Machine-learning estimates, not calculations

Compound  Functional  Remark  Result
hexagonal Zr3Al3C5(0001) on tetragonal CuInSe2(101)  ML-estimated r²SCAN+rVV10  this method failed a lab check: work of separation  interface separation energy 1.8 J m-2
hexagonal Co(10-10) on cubic LaZn(110)  ML-estimated r²SCAN+rVV10  -  interface separation energy 3.2 J m-2
cubic ScPd3(111) on L12 VIr3(110)  ML-estimated r²SCAN+rVV10  -  interface separation energy 4 J m-2
orthorhombic Cu2SnTe3(010) on cubic Si(110)  ML-estimated r²SCAN+rVV10  this method failed a lab check: work of separation  interface separation energy 1.3 J m-2
cubic NiMnSb(110) on cubic SnF3(100)  ML-estimated r²SCAN+rVV10  this method failed a lab check: work of separation  interface separation energy 0.7 J m-2
CsCl-type YbIn(111) on rhombohedral La4Ti3O12(0001)  ML-estimated r²SCAN+rVV10  this method failed a lab check: work of separation  interface separation energy 1.8 J m-2
K(110)/YTaO4(010) (M′-fergusonite structure)  ML-estimated r²SCAN+rVV10  this method failed a lab check: a work of adhesion's change between two substrates  work of interfacial separation per unit area 0.6 J m-2
rutile RuO2(101) on β-Ta2N(11-2-1)  ML-estimated r²SCAN+rVV10  -  interface separation energy 4.5 J m-2
body-centered tetragonal In(101) on MoSi2-type TaNi2(112)  ML-estimated r²SCAN+rVV10  -  interface separation energy 2.9 J m-2
α-Al(111) on fluorite-type PrH2(111)  ML-estimated r²SCAN+rVV10  -  interface separation energy 1.4 J m-2
Sr(111)/LiF(110) (rock salt structure)  ML-estimated r²SCAN+rVV10  this method failed a lab check: a work of adhesion's change between two substrates  work of interfacial separation per unit area 0.5 J m-2
orthorhombic BaI2(101) on trigonal SrZn2As2(10-11)  ML-estimated r²SCAN+rVV10  -  interface separation energy 0.3 J m-2
trigonal PtSe2(0001) on trigonal HfSe2(0001)  ML-estimated r²SCAN+rVV10  this method failed a lab check: work of separation  interface separation energy 0.3 J m-2
TiSi2-type RuAl2(001) on rhombohedral BaSiF6(11-20)  ML-estimated r²SCAN+rVV10  -  interface separation energy 0.5 J m-2
Cmcm CaAg(010) on P4/mbm Ta3B2(110)  ML-estimated r²SCAN+rVV10  -  interface separation energy 2.2 J m-2
rhombohedral LiPb(11-20) on WC-type ZrTe(10-10)  ML-estimated r²SCAN+rVV10  -  interface separation energy 0.5 J m-2